{"formula": "(10-14) CaTi4(PO4)6 surface", "sg": "No. 148", "case": "from the bulk band edges", "xc": "ML-HSE06", "EA [eV]": 4.4}
{"formula": "(101) Cs4CuTe2H4Pt surface", "sg": "No. 121", "case": "from the bulk band edges", "xc": "ML-r2SCAN+rVV10", "EA [eV]": 2.3}
{"formula": "(110) AgHg2PO4 surface", "sg": "No. 55", "case": "from the bulk band edges", "xc": "ML-r2SCAN", "EA [eV]": 4.3}
{"formula": "(110) Bi3AlO6 surface", "sg": "No. 1", "case": "from the bulk band edges", "xc": "ML-HSE06", "EA [eV]": 2.4}
{"formula": "(100) Dy5V3Ga3O16 surface", "sg": "No. 230", "case": "from the bulk band edges", "xc": "ML-r2SCAN", "remark": "4f levels left out", "EA [eV]": 3.0}
{"formula": "(310) HfSnF6 surface", "sg": "No. 12", "case": "from the bulk band edges", "xc": "ML-HSE06", "EA [eV]": 2.5}
{"formula": "BaCdSiTe4", "sg": "Ama2", "case": "(010) surface, from the bulk band edges", "xc": "ML-HSE06", "EA [eV]": 3.4}
{"formula": "W3MoSe2S6", "sg": "P-6m2", "case": "(10-11) surface, from the bulk band edges", "xc": "ML-r2SCAN+rVV10", "EA [eV]": 4.2}
{"formula": "(11-21) Cu3(BO3)2 surface", "sg": "No. 189", "case": "from the bulk band edges", "xc": "ML-r2SCAN+U", "EA [eV]": 4.9}
{"formula": "(102) ZnIn2SiAs4 surface", "sg": "No. 121", "case": "from the bulk band edges", "xc": "ML-HSE06", "EA [eV]": 4.2}
{"formula": "(0001) SrSnWO6 surface", "sg": "No. 149", "case": "from the bulk band edges", "xc": "ML-HSE06", "EA [eV]": 1.8}
{"formula": "(011) Ca2P2O6 surface", "sg": "No. 14", "case": "from the bulk band edges", "xc": "ML-r2SCAN", "EA [eV]": 0.4}